# Surrogate-model predictions for possibly hypothetical materials

With ML-DFT-r2SCAN, we obtain for ZnTaIrGa (F-43m) (remark: without LO-TO splitting) a highest optical phonon frequency at Γ of 202 cm-1.
With ML-r2SCAN+rVV10 with HSE06 band edges, we obtain for Cu(001) on a CaO(001) substrate an n-type Schottky barrier of 2.62 eV.
Calculations on P6/mmm LaGa2(10-12) on P42/mnm MgH2(101) with ML-r2SCAN+rVV10 with HSE06 band edges (remark: this method failed a lab check) yield an n-type Schottky barrier of 1.37 eV.
With ML-DFT-r2SCAN, we obtain for Rb₂Na₂Pu₃Ti₃HgO₁₉ (R3̄m, No. 166) an effective hole mass of 5.4 m0.
Calculations on Yb₁₀Ta₃Si₆C₃ (Pbcn, No. 60) with ML-DFT-r2SCAN yield a bulk modulus K of 77 GPa.
Calculations on Cd(0001) on a Si₂N₂O(110) substrate with ML-r2SCAN+rVV10 with HSE06 band edges yield an n-type Schottky barrier of 4.12 eV.
Calculations on ScAuIn2 (I4/mmm) with ML-DFT-r2SCAN yield a shear elastic modulus of 32.6 GPa.
With ML-r2SCAN with HSE06 band edges, we obtain for substitutional F on the S site (F_S) in NdPS (Pnma, No. 62) (remark: further charges may be stable; 4f levels left out) a (+/0) thermodynamic transition level above the valence band edge of 0.73 eV.